Predictions of a model fitted to DFT for real and hypothetical materials (not calculations):

ML-r²SCAN+rVV10 with HSE06 band edges run on Bi(0001)/X1 oxyorthosilicate-structured La2SiO5(−101) finished: n-SBH = 3.26 eV
ML-r²SCAN+rVV10 with HSE06 band edges run on Pt3Sn(111) on BaSO4(001) (baryte structure) finished: n-SBH = 4.65 eV
ML-r²SCAN+rVV10 run on Tl2WO4 (space group Fddd) finished: predicted E_gap = 3.20 eV
ML-r²SCAN+rVV10 with HSE06 band edges run on Fm-3m CeO2(110) on R-3m RbErS2(10-14) (remark: 4f levels left out) finished: valence band step from RbErS2 to CeO2 = -1.94 eV
ML-r²SCAN with HSE06's shift run on amorphous Co37Hf24Si19Al20 oxide (remark: a learned potential made the glass; this method failed a lab check) finished: predicted Tauc bandgap E_g = 4.48 eV
an ML model of a dielectric-dependent hybrid with spin–orbit coupling run on AgNbO3/PbHf0.25Zr0.75O3 interface, pseudomorphic on PbHfO3(001) (remark: this method failed a lab check) finished: conduction band step from AgNbO3 to PbZr0.75Hf0.25O3 = 1.22 eV
ML-r²SCAN+rVV10 with HSE06 band edges run on Ca2N contact to single-layer PtS2 (remark: this method failed a lab check) finished: n-SBH = 0.90 eV
ML-r²SCAN+rVV10 run on BL Ni2SbS2 (remark: this method failed a lab check) finished: work of separation W_sep = 0.500 J/m^2
ML-r²SCAN+U run on ZnCoGeO4 (space group Cmcm) finished: hole effective mass m_h* = 4.1 m₀
ML-r²SCAN+rVV10 run on CuAu(101)/matlockite-structured BiOCl(001) (remark: this method failed a lab check) finished: W_sep = 0.41 J/m^2
ML-DFT-r2SCAN run on interface between AuGa2 and ZnO(000-1) finished: interfacial energy = 0.69 J/m^2
ML-DFT-r2SCAN run on CuSnAu10 (space group P-1) finished: predicted E_gap = 0.00 eV